{"formula": "NiOs4Te10", "sg": "C2/m", "xc": "ML-r2SCAN", "modulus of elasticity in tension [GPa]": 156}